In0.875Ga0.125P/GaAs0.8125Sb0.1875 heterostructure on a (001) InSb substrate by ML-HSE06 with spin–orbit coupling (remark: this method failed a lab check) → electron barrier from the first layer into the second -0.27 eV
Zn0.3125Cd0.6875S0.6875Te0.3125/AlP0.3125Sb0.6875 heterostructure on a (001) GaAs0.0625P0.9375 substrate by ML-HSE06 with spin–orbit coupling (remark: this method failed a lab check) → electron barrier from the first layer into the second 0.10 eV
Si/Zn0.9375Mg0.0625Se heterostructure on a (001) Si0.25Ge0.75 substrate by ML-HSE06 with spin–orbit coupling (remark: this method failed a lab check) → electron barrier from the first layer into the second 0.59 eV
In0.5625Al0.4375As/Cd0.1875Mg0.8125S0.125Se0.875 heterostructure on a (001) GaSb substrate by ML-HSE06 with spin–orbit coupling (remark: this method failed a lab check) → electron barrier from the first layer into the second 0.49 eV
GaAs0.6875Sb0.3125/In0.25Al0.125Ga0.625As heterostructure on a (001) GaAs substrate by ML-HSE06 with spin–orbit coupling (remark: this method failed a lab check) → electron barrier from the first layer into the second -0.18 eV
Zn0.1875Cd0.8125S/Al0.375Ga0.625As heterostructure on a (110) GaAs substrate by ML-HSE06 with spin–orbit coupling (remark: this method failed a lab check) → electron barrier from the first layer into the second 0.85 eV
In0.5625Ga0.4375P/In0.4375Ga0.5625As0.4375P0.5625 on InP(001) by ML-HSE06 with spin–orbit coupling (remark: this method failed a lab check) → electron barrier from the first layer into the second -0.17 eV
In0.5625Al0.25Ga0.1875As/In0.25Al0.25Ga0.5As0.4375Sb0.5625 heterostructure on a (110) In0.6875Al0.3125P substrate by ML-HSE06 with spin–orbit coupling (remark: this method failed a lab check) → electron barrier from the first layer into the second 0.26 eV
In0.25Ga0.75As/Hg0.25Zn0.125Mg0.625Se on GaP0.5Sb0.5(001) by ML-HSE06 with spin–orbit coupling (remark: this method failed a lab check) → electron barrier from the first layer into the second 0.14 eV
In0.0625Ga0.9375N/In0.3125Al0.5625Ga0.125N heterostructure on a (10−10) GaN substrate by ML-HSE06 with spin–orbit coupling (remark: this method failed a lab check) → electron barrier from the first layer into the second -0.12 eV
Al0.125Ga0.875As0.6875P0.3125/In0.8125Ga0.1875As0.8125P0.1875 on GaP(001) by ML-HSE06 with spin–orbit coupling (remark: this method failed a lab check) → electron barrier from the first layer into the second -0.73 eV
In0.625Al0.1875Ga0.1875As/AlAs0.3125P0.6875 heterostructure on a (001) GaAs substrate by ML-HSE06 with spin–orbit coupling (remark: this method failed a lab check) → electron barrier from the first layer into the second 0.08 eV